Surrogate-model predictions

Crystal, Symmetry, System, Theory, Remark, Result
wurtzite AlN, -, substitutional As on the N site next to the Zr-on-Al substitution, ML-predicted HSE06, -, E_B (neutral) 0.41 eV
α-quartz SiO2, P3221, nearest-neighbor pair of a Na atom occupying a Si site and Cd on the Si site, ML-predicted HSE06, shallow levels aren't counted, thermodynamic +1/0 level above the valence band 1.37 eV
monoclinic ZrO2, P21/c, Lu_Zr-Nb_Zr complex, surrogate HSE06, shallow levels aren't counted, ε(-1/-2) − E_V 4.63 eV
hexagonal GaN, -, N at a site normally held by Ga in the first coordination shell of one C atom in place of a host N atom, ML-estimated HSE06, shallow levels aren't counted, ε(+1/0) above the valence band maximum 1.63 eV
rock-salt MgO, -, nearest-neighbor pair of a Cu_i interstitial and C at an O site, ML-predicted HSE06, -, charge-conserving binding energy for C_O(+5) + Cu_i(+2) → C_O–Cu_i(+7) -2.32 eV
4H-SiC, -, Cl at an interstitial site immediately neighbouring S substituting for Si, ML-predicted HSE06, -, binding energy of the pair in charge state -1 1.38 eV
HfZrO4, Pc, "As on O's site next to interstitial C, an ordered alloy", estimated HSE06, shallow levels aren't counted, ε(+3/+1) measured down from the conduction band edge 2.29 eV
3C-GaP, -, "extra, interstitial H atom paired with a Li interstitial", ML-HSE06, -, complex binding energy for total charge 0 0.93 eV
zinc-blende ZnS, F-43m, nearest-neighbor pair of a B atom occupying a Zn site and an As atom occupying a S site, estimated HSE06, -, binding energy (positive if they attract) (As_S(0) + B_Zn(+1) → As_S–B_Zn(+1)) 0.62 eV
silicon, -, Co_i-Li_i pair, ML-predicted HSE06, shallow levels aren't counted, ε(+1/0) referenced to the valence band edge 1 eV
wurtzite ZnO, -, Be on the Zn sublattice immediately neighbouring Mn at an interstitial site, ML-estimated HSE06, -, charge-conserving binding energy for Be_Zn(0) + Mn_i(+2) → Be_Zn–Mn_i(+2) 0.8 eV
monoclinic HfO2, -, Br_O-V_Hf complex, surrogate HSE06, -, "energy lowering upon pairing, Br_O(+1) + v_Hf(0) → Br_O–v_Hf(+1) 3.37 eV"